Machine-learning estimates, not calculations

I4/mmm Ca4Bi2O(001) on P63/mmc TlInS2(0001)
functional: estimated r²SCAN+rVV10
work of separation W<sub>sep</sub>: 0.3 J/m^2